Surrogate-model predictions

According to estimated r2SCAN, Pt on the N site paired with a N vacancy in TaN (space group P-6m2) (WC-type) has a kinetic barrier to long-range diffusion of 5.01 eV.
According to estimated r2SCAN, the F_Ta–V_Ta complex in TaC (space group Fm-3m) (rock-salt) has a migration barrier of 4.72 eV.
At the estimated r2SCAN level, interstitial Ni carrying total charge +3 in HfO2 (space group P21/c) (monoclinic) shows a migration barrier of 3.39 eV.
According to estimated r2SCAN, Lu on interstitial sites in the +3 charge state in GeO2 (rutile) has a migration barrier of 1.56 eV.
At the ML-r2SCAN level, migration of interstitial In in SiC (space group F-43m) (3C, charge +3) shows a hopping barrier for long-range diffusion of 3.46 eV.
According to estimated HSE06, Li_Ga bound to a nearest-neighbour Ga vacancy, q = +1 in zinc-blende GaSb has a migration barrier of 1.3 eV.
At the ML-r2SCAN level, Nb substituting Si and migrating via a Si vacancy in fluorite-type CoSi2 shows a migration barrier of 2.02 eV.
According to ML-estimated r2SCAN, migration of interstitial Pd in InGaAs2 (space group P-4m2) (ordered zinc-blende, charge +2) has an energy barrier for diffusion (excluding formation) of 0.58 eV.
At the ML-predicted r2SCAN level, Bi migration by the interstitial mechanism in ZrO2 (space group P21/c) (monoclinic, charge +1) shows a migration barrier of 2.05 eV.
At the ML-estimated r2SCAN level, Zn-site La with an adjacent Zn vacancy in the -1 charge state in ZnS (zinc-blende) shows a migration barrier of 1.82 eV.
According to ML-r2SCAN, the S interstitial, q = +2 in SnO (tetragonal) has an activation energy for migration of 1.13 eV.
At the ML-r2SCAN level, Se migration by the vacancy mechanism in ZnTe (space group F-43m) (zinc-blende, on Te's site, paired with a vacancy of Te, charge 0) shows an activation energy for migration of 2.01 eV.